# ML estimates for known or invented materials (not calculations)

Formula; Space group; Theory; Reflectance at a wavelength of 450 nm [%]
HfPdCu; I4mm; ML-r²SCAN; 44.0
IrSrAs; P63/mmc, #194; ML-r2SCAN+rVV10; 47.9
Y2AgTe; Cmcm; ML-r²SCAN; 26.2
Hf7S12; P-1; ML-r²SCAN; 27.5
GaIn2Al3MgY2; I-4m2, #119; ML-r²SCAN; 62.6
ZnNi9Mg2; P4/mmm, #123; ML-r²SCAN; 60.1
Sn2Al3PtSc3; P-62m, #189; ML-r²SCAN; 47.8
Rh6AlZr4La2Ca3; P4/mmm, #123; ML-r²SCAN; 45.9